Surrogate-model predictions

We ran estimated HSE06 on the Na_Ga substitutional defect and the As_N substitutional defect on neighbouring sites in wurtzite GaN in P63mc (remark: shallow levels aren't counted) and found that its 0/-1 charge-state transition energy above the VBM is 1.2 eV.
We ran surrogate HSE06 on Cl migration by the vacancy mechanism in ZrO2 in P42/nmc (tetragonal, on O's site, paired with a vacancy of O, charge +1) and found that its migration barrier is 2.67 eV.
We ran ML-HSE06 on an extra Si atom between lattice sites immediately neighbouring substitutional As on the Si site in α-quartz SiO2 and found that its complex binding energy with E_F at mid-gap is 4.03 eV.
We ran surrogate HSE06 on a nearest-neighbor pair of substitutional nitrogen on the oxygen sublattice and a N_O substitution in zircon, ZrSiO4 (remark: shallow levels aren't counted) and found that its +2/+1 level relative to the VBM is 2.29 eV.
We ran ML-predicted HSE06 on C on Hf's site next to Li on Hf's site in monoclinic HfO2 (remark: shallow levels aren't counted) and found that its transition level above valence band (+2/+1) is 0.51 eV.
When the Hf_Al-Be_i complex in wurtzite AlN in P63mc is calculated with ML-estimated HSE06, the binding energy (attraction positive) for Hf_Al(+1) + Be_i(+2) → Hf_Al–Be_i(+3) is -1.05 eV.
We ran estimated HSE06 on a C atom at an interstitial site paired with an extra, interstitial Cl atom in monoclinic Ga2O3 and found that its binding energy (positive if they attract) (C_i(0) + Cl_i(-1) → C_i–Cl_i(-1)) is 0.8 eV.
We ran estimated r²SCAN on vanadium migration by the interstitial mechanism in CdTe in F-43m (zinc-blende, charge +1) and found that its migration barrier is 0.73 eV.
When the Lu_B-V_N complex in bulk hexagonal BN is calculated with estimated HSE06, the reaction energy gain for Lu_B(0) + v_N(-1) → Lu_B–v_N(-1) is 4.14 eV.
We ran ML-predicted HSE06 on a nearest-neighbor pair of Ta on the Zr site and Ga replacing an O atom in Hf0.5Zr0.5O2 in hafnia's polar orthorhombic form, with Hf and Zr in alternate (001) planes (remark: shallow levels aren't counted) and found that its position of the +6/+4 level above the VBM is 2.02 eV.
When a complex of a Ni atom occupying a C site and Te replacing a Si atom in 3C-SiC is calculated with surrogate HSE06 (remark: shallow levels aren't counted), the +2/+1 thermodynamic level (from VBM) is 0.65 eV.
When a complex of a V_Hf vacancy and a V_Hf vacancy in hafnon, HfSiO4 is calculated with estimated HSE06, the binding energy evaluated at the conduction band's bottom is -2.78 eV.
When Ba_i in the +2 charge state in GeO2 (rutile) is calculated with ML-estimated HSE06, the migration barrier is 1.38 eV.
We ran estimated r2SCAN on Ru in interstitial configuration in the +1 charge state in In2O3 (bixbyite) and found that its activation energy for migration is 1.29 eV.
We ran ML-HSE06 on a complex of K in place of one Sc atom and Zr at a Sc site in cubic Sc2O3 and found that its defect-pair binding energy for K_Sc(-2) + Zr_Sc(-1) → K_Sc–Zr_Sc(-3) is -0.21 eV.
When an extra, interstitial Li atom beside a F interstitial in diamond-cubic Ge in Fd-3m is calculated with ML-predicted HSE06, the binding energy for F_i(-1) + Li_i(+1) → F_i–Li_i(0) is 0.55 eV.
We ran ML-estimated HSE06 on a N interstitial beside Zn replacing a Si atom in diamond cubic Si in Fd-3m and found that its energy lowering upon pairing, Zn_Si(-1) + N_i(+1) → Zn_Si–N_i(0) is 1.55 eV.
We ran ML-predicted HSE06 on an interstitial Be atom next to Be on the Mo sublattice in 2H-MoS2 in P63/mmc and found that its binding energy associated with Be_Mo(-3) + Be_i(+1) → Be_Mo–Be_i(-2) is 2.53 eV.
We ran ML-estimated HSE06 on the nearest-neighbour pair of Mn occupying one In site and Li occupying one Ga site in InGaZnO4 in P2/m (an ordered alloy) (remark: shallow levels aren't counted) and found that its transition level below conduction band (0/-1) is 1.89 eV.
We ran surrogate hybrid DFT (HSE06) on vanadium (V, which isn't a vacancy) on Ge's site next to interstitial Si in zinc-blende SiGe in F-43m (an ordered alloy) and found that its complex binding energy for vanadium(Ge)[1+] + Siᵢ[2+] -> (vanadium(Ge)-Siᵢ)[3+] (isolated defects minus complex) is 0.69 eV.
We ran estimated HSE06 on Lu on Al's site next to Se on O's site in α-Al2O3 in R-3c (remark: shallow levels aren't counted) and found that its thermodynamic charge transition level (+2/+1) from the valence band is 1.56 eV.